Machine-learning estimates, not calculations

## 4H-SiC (P63mc), interstitial Cr next to interstitial K
ML-predicted hybrid DFT (HSE06) results
complex binding energy (positive = bound) for Cr$_{i}^{0}$ + K$_{i}^{+}$ -> (Cr$_{i}$-K$_{i}$)$^{+}$: 0.53 eV

## monoclinic HfO2 (P21/c), La on Hf's site next to interstitial Ni
ML-hybrid DFT (HSE06) results
complex binding energy (positive = bound) for neutral pair from neutral constituents: 3.11 eV